Estimates, from a fitted model

Columns: ML-estimated band gap [eV]; ML-estimated CTE [×10⁻⁶ K⁻¹]; ML-estimated average atomic volume [Å³]; ML-estimated enthalpy of formation ΔH_f [eV/atom]; ML-estimated bulk modulus [GPa]
H$_{3}$NaO$_{6}$S$_{2}$ | 6.66, 31, 11.41, -1.3, 22.3
CuO$_{6}$PbSr$_{3}$ | 1.46, 12, 14.50, -2.2, 106
CuI$_{0.89}$Br$_{0.11}$ | 2.88, 14, 27.4, -0.35, 37.6
Ba$_{3}$Bi$_{1.95}$La$_{0.05}$SeO$_{9}$ | 2.64, 16, 16.83, -2.1, 73
Ni$_{0.98}$Nb$_{0.02}$O | 3.74, 11, 9.16, -1.3, 189
GdOSbSe$_{2}$ | 0.83, 14, 22.4, -1.7, 60
CdKLaS$_{3}$ | 3.19, 16, 27.3, -1.7, 31.7
CsHgSe$_{3}$Yb | 1.82, 20, 30.6, -1.3, 26.3
CsAg2Sc0.06Bi0.94S3 | 1.65, 19, 26.7, -0.57, 26.4
CuSe$_{3}$SnZn | 1.22, 10, 23.9, -0.50, 49.4
Ce$_{2.85}$Eu$_{0.15}$NbO$_{7}$ | 2.70, 10, 14.43, -3.6, 122
Ga$_{1.2}$Al$_{0.8}$Se$_{3}$ | 2.60, 10, 24.7, -1.0, 43.4
Ba$_{2}$Cr$_{0.08}$InFe$_{0.92}$O$_{4}$ | 1.46, 12, 16.85, -2.3, 89
Al$_{2}$Dy$_{3}$H$_{3}$O$_{6}$ | 4.51, 9, 10.64, -2.8, 145
SrAg$_{2}$Si$_{0.25}$Ge$_{0.75}$S$_{4}$ | 1.93, 14, 22.1, -0.9, 51
Cl$_{6}$CsTlZn | 3.38, 29, 29.9, -1.4, 12.7